formula; symmetry; system; theory; remark; result
Pt(100) [Fm-3m]/PrAlO3(10-14) [R-3c] stack; -; -; ML-r2SCAN+rVV10; this method failed a lab check; interface separation energy 1.57 J m⁻²
SiBN:H glass (18 at.% Si, 10 at.% B, 61 at.% N and 11 at.% H, mass density 2.639 g cm⁻³); -; -; ML-r2SCAN+rVV10; a learned potential made the glass; modulus of elasticity 215 GPa
YbTaSi3Ru2Rh; No. 156; -; ML-r²SCAN; -; B_0 175 GPa
Imm2 SrSi6N8(010) on F-43m GaSb(111)B, fit 3; -; -; ML-r2SCAN+rVV10; this method failed a lab check; interface separation energy 1.33 J m⁻²
LiTi2S3Cl3; No. 162; -; ML-r²SCAN; -; predicted E_gap 0.63 eV
Si–Zr–Zn–Bi–O glass (17.9 at.% Si, 10.5 at.% Zr, 3.9 at.% Zn, 2.8 at.% Bi and 64.9 at.% O); -; -; ML-r2SCAN+rVV10; a learned potential made the glass; modulus of elasticity 79 GPa
Cr4Si7 (chromium silicide); No. 139; -; ML-r²SCAN; -; B_0 218 GPa
amorphous Si69H24Mg5Zr2 oxynitride with 12% N; -; -; ML-r2SCAN with HSE06's shift; "a learned potential made the glass; this method failed a lab check"; predicted Tauc gap energy E_T 5.53 eV
TiGe2N4; P-3m1; -; ML-r2SCAN+rVV10; -; effective mass of a hole (m*_h) 1.19 m_0
ScVO4 (scandium vanadium oxide); No. 63; N-for-O substitution; ML-r2SCAN with HSE06 band edges; further charges may be stable; E(+/0) - E_VBM 1.28 eV
KSb (potassium antimonide); No. 14; Mo-for-Sb substitution; ML-r2SCAN+rVV10 with HSE06 band edges; further charges may be stable; E(0/-) - E_VBM 1.06 eV
Sr3CuIrO6 (strontium copper iridium oxide); No. 167; -; ML-PBEsol+U; without LO-TO splitting; highest phonon wavenumber at q = 0 (without LO–TO splitting) 629 cm⁻¹
NaOsBr6 (sodium osmium bromide); No. 163; (0001) face; ML-r2SCAN+rVV10; -; E_vac − E_VBM 6.88 eV
Sm6Ga2Pd4SeS2; No. 187; -; ML-GGA-PBEsol; -; B_0 90 GPa
intermetallic Nb2PtAu2; No. 71; (001) face; ML-r²SCAN; -; surface energy σ 1.56 J m⁻²
La2MgZnS5; P-1; (1-10) surface; ML-r²SCAN; -; surface energy σ 0.65 J m⁻²
C10H18O2; No. 5; -; ML-r2SCAN+rVV10; -; m_e* 4.3 m_0
Au; -; dilute P impurity; ML-r²SCAN; -; solution energy relative to the elemental solute 1.44 eV
Ca8SnGe7N16; Pna21; at 300 K; ML-r²SCAN; -; isotopically pure κ_ph 2.40 W m⁻¹ K⁻¹
diamond(110) covered by ZrMo2; -; -; ML-r²SCAN; -; areal energy density of the interface 3.43 J m⁻²
LiCaSb (lithium calcium antimonide); No. 62; Sb self-interstitial; ML-HSE; further charges may be stable; E(0/-) - E_VBM 0.43 eV
Rb4Li2Ga2Br9Cl3; No. 164; -; ML-HSE; -; predicted E_gap 3.09 eV
Ti2Cr4SnIn; I41/amd; (110) surface; ML-r2SCAN+rVV10; -; surface energy σ 1.80 J m⁻²
BaZrO3/CaZrO3 on BaHf0.25Ti0.75O3(001); -; -; an ML model of a dielectric-dependent hybrid with spin–orbit coupling; this method failed a lab check; band offset VBM(BaZrO3) − VBM(CaZrO3) 0.07 eV